Formula & Symmetry & Method & Spin splitting of the valence band [meV] \\
\hline
BeHgS₂ & I4̄2d & ML-r2SCAN + spin-orbit coupling & 4.51 \\
C10H8AgFN2 & C2/c & ML-r2SCAN + spin-orbit coupling & 0.00 \\
AgNaK₂Cs₉I₁₁ & Aea2 & ML-r2SCAN + spin-orbit coupling & 0.23 \\
Be₄Ge₆O₁₂S & I4̄3m & ML-r2SCAN + spin-orbit coupling & 0.00 \\
HgBaK₂P₂ & Ibam & ML-r2SCAN + spin-orbit coupling & 0.00 \\
ErCO₃F & P6̄2m & ML-r2SCAN + spin-orbit coupling & 0.00 \\
TlAl₆Na₃K₂Br₂₄ & C2/c & ML-r2SCAN + spin-orbit coupling & 0.00 \\
Bi2OCl4 & C2/c & ML-r2SCAN + spin-orbit coupling & 0.00 \\
Na₂Sr₅O₈ & P2/m & ML-r2SCAN + spin-orbit coupling & 0.00 \\
Tl₃Rb₂K₃Ge₃O₁₆ & Cmcm & ML-r2SCAN + spin-orbit coupling & 0.00 \\
SrTh2N3F & R-3m & ML-r2SCAN + spin-orbit coupling & 0.00 \\
CdNb2O6 & C2/m & ML-r2SCAN + spin-orbit coupling & 0.00 \\
TeS₂ & P2 & ML-r2SCAN + spin-orbit coupling & 51.48 \\
CuAgCaCl₄ & Imma & ML-r2SCAN + spin-orbit coupling & 0.00 \\
AsSeSO₇ & Fdd2 & ML-r2SCAN + spin-orbit coupling & 0.07 \\
Na3CuAs4Se4 & P21/c & ML-r2SCAN + spin-orbit coupling & 0.00 \\
Bi₃YCaO₇ & Cmm2 & ML-r2SCAN + spin-orbit coupling & 1.21 \\
PdCl₆I₂ & C2/m & ML-r2SCAN + spin-orbit coupling & 0.00 \\
Cs₂AsP₂ & Fmmm & ML-r2SCAN + spin-orbit coupling & 0.00 \\
InCuMg₂Te₄ & I4̄2m & ML-r2SCAN + spin-orbit coupling & 0.08 \\
C₂₈H₂₆N₄NiS₄ & P1̄ & ML-r2SCAN + spin-orbit coupling & 0.00 \\
AgCuRa₂Sb₂Se₆ & Pna2₁ & ML-r2SCAN + spin-orbit coupling & 5.11 \\
CBr₃F & Pbca & ML-r2SCAN + spin-orbit coupling & 0.00 \\
C₉H₂₅NOPbSi₂ & P1̄ & ML-r2SCAN + spin-orbit coupling & 0.00 \\
ZnSnP4O12 & C2/c & ML-r2SCAN + spin-orbit coupling & 0.00 \\
Sr₂K₂Te₃H₁₂Se₃ & P1̄ & ML-r2SCAN + spin-orbit coupling & 0.00 \\
C₁₂H₁₂Br₂As₄O₃ & P2₁ & ML-r2SCAN + spin-orbit coupling & 4.71 \\
Ag₄Ca₆K₉As₃O₂₀ & Pccm & ML-r2SCAN + spin-orbit coupling & 0.00 \\
Zn₂K₃PO₆ & C2/m & ML-r2SCAN + spin-orbit coupling & 0.00 \\
Ta₂AgPO₁₀ & C2/c & ML-r2SCAN + spin-orbit coupling & 0.00 \\
MgSrCl₄ & P2/m & ML-r2SCAN + spin-orbit coupling & 0.00 \\
TiSc₂SrS₆ & C2/c & ML-r2SCAN + spin-orbit coupling & 0.00 \\